Estimated by a model fitted to DFT

ML-predicted r²SCAN+rVV10 gives the iridium(001)/divanadium carbide (111) interface (remark: this method has passed no lab check, and failed one on pairs that react) a work of separation of 5.18 J/m².

ML-predicted r²SCAN+rVV10 gives a hexagonal niobium digermanide (10-10)/cubic titanium nitride (100) junction a work of separation of 1.73 J/m².

ML-predicted r²SCAN+rVV10 gives a cubic lithium(110)/titanium disilicide (010) [Cmcm] junction a work of separation of 2.4 J/m².

ML-predicted r²SCAN+rVV10 predicts that a rhombohedral yttrium oxyfluoride (0001)/orthorhombic CaPtO3(010) junction has a work of separation of 0.87 J/m².

ML-predicted r²SCAN+rVV10 gives a cubic tin telluride (100)/tetragonal Cu2CdGeTe4(001) junction a work of separation of 0.53 J/m².

ML-predicted r²SCAN+rVV10 predicts that a trigonal IrGe4(10-11)/cubic rubidium calcium fluoride (100) junction (remark: this method failed a lab check: work of separation) has a work of separation of 0.65 J/m².

ML-predicted r²SCAN+rVV10 predicts that P4/mbm YB4(100) on P63/mmc ScTe(10-10) has a work of separation of 1.12 J/m².

ML-predicted r²SCAN+rVV10 predicts that an orthorhombic Zr3AlN(021)/hexagonal zinc(0001) junction has a work of separation of 2.72 J/m².

ML-predicted r²SCAN+rVV10 predicts that a cubic LuPd(110)/cubic zinc sulfide (110) junction (remark: this method failed a lab check: work of separation) has a work of separation of 1.63 J/m².

ML-predicted r²SCAN+rVV10 gives a hexagonal LaZn5(11-21)/tetragonal iridium oxide (100) junction a work of separation of 3.62 J/m².

ML-predicted r²SCAN+rVV10 gives a cubic boron arsenide (111)B/cubic barium telluride (100) junction a work of separation of 0.56 J/m².

ML-predicted r²SCAN+rVV10 predicts that a monoclinic HgCdO2(11-1)/rhombohedral yttrium oxyfluoride (0001) junction has a work of separation of 0.55 J/m².